A fitted model's guesses for real and hypothetical materials

When CoAl(110) on BaF2(111) (fluorite structure) is calculated with ML-r2SCAN+rVV10 with HSE06 band edges, the n-type SBH is 3.04 eV.

When a neutral Bi vacancy in RbBiSe2 (space group R-3m) (Bi-rich) is calculated with ML-r2SCAN+rVV10, the defect formation energy is 3.92 eV.

When chalcopyrite AgAlTe2(101) with a γ′-Cu3Al(021) overlayer, coincidence cell 2 is calculated with ML-r2SCAN+rVV10 (remark: this method failed a lab check), the ideal work of separation is 1.16 J m-2.

We ran ML-r2SCANh on InFeSiO5 (space group R3) (remark: without LO-TO splitting) and found that its highest optical phonon frequency at Γ is 957 cm⁻¹.

We ran ML-r2SCAN on a learned potential's paths on vacancy-mediated Mn self-diffusion in YHf5Mn6Ge (space group Cmmm) (path: the easiest) and found that its migration barrier E_m is 1.12 eV.

We ran ML-HSE06 on Cr8TiSn7As8O48 (space group C2) and found that its estimated band gap E_g is 3.34 eV.

We ran ML-r2SCAN on Ce6MgAl2Ga9Rh12 (space group Amm2) and found that its incompressibility is 120 GPa.

When La2CoNi2 (space group C2/m) is calculated with ML-HSE06, the estimated band gap E_g is 0.00 eV.

When the ZrSiTe/1L-SnS2 junction is calculated with ML-r2SCAN+rVV10, the energy per unit area to separate the interface into unrelaxed slabs is 0.23 J m-2.

When BaMgZnP2(210) surface (space group Pnma) (from the bulk band edges) is calculated with ML-r2SCAN, the ionization potential (IP) is 3.77 eV.

We ran ML-r2SCAN with HSE06's shift on Ge14Sb6Se18Sn62 glass (remark: a learned potential made the glass; this method failed a lab check) and found that its estimated Tauc optical gap is 0.27 eV.

When the BN(110) (zinc blende structure)–Co(0001) interface is calculated with ML-r2SCAN+rVV10 (remark: this method failed a lab check), the ideal work of separation is 2.01 J m-2.